# Learned estimates of DFT results for materials that may not exist (not simulated directly)

Calculations on the (221) surface of Na3Cd14Ag5 (Cmmm) with ML-RPBE yield an adsorption energy of OOH by RPBE of 3.08 eV.
Calculations on the (151) surface of AuTl2Bi (Cmcm) with ML-RPBE yield an adsorption energy of C by RPBE of 4.54 eV.
Calculations on the Nb10AlSiBi4 (111) surface (No. 42) with ML-RPBE yield an adsorption energy of H by RPBE of -0.91 eV.
Calculations on the AgGa7VTi3Mg4 (100) surface (No. 119) with ML-RPBE yield an adsorption energy of OH by RPBE of -1.51 eV.